Surrogate-model predictions for materials that may not exist:

Compound  Functional  Remark  eWF [eV]
crystalline Hf3TaC4/a-ZrO2  ML-r2SCAN meta-GGA  a learned potential made the glass; this method failed a lab check  4.0
Tl3Mo/a-ZrO2  ML-r2SCAN meta-GGA  a learned potential made the glass; this method failed a lab check  3.9